Machine-learning estimates, not calculations

Q: What does ML-estimated HSE06 give for interstitial C next to interstitial Fe in diamond-cubic Ge in Fd-3m (remark: shallow levels aren't counted)?
A: The transition level below conduction band (+1/0) is 0.57 eV.

Q: What does estimated HSE06 give for the Cl–Co complex (Cl_i–Co_i) in hafnon (hafnium(IV) silicate) (remark: shallow levels aren't counted)?
A: The transition level below conduction band (-1/-2) is 0.99 eV.